YMo(BO3)2 in R-3 / ML-r2SCAN, quasi-harmonic to first order / direction-averaged linear expansion coefficient αL(300 K) computed with the r2SCAN functional 3 10⁻⁶/K
Sr2HgMoO6 (111) surface in Fm-3m, cubic / an ML model of the study of adsorption in HSE06 (starting from r2SCAN's structures) / Ead of H using HSE06 -1.1 eV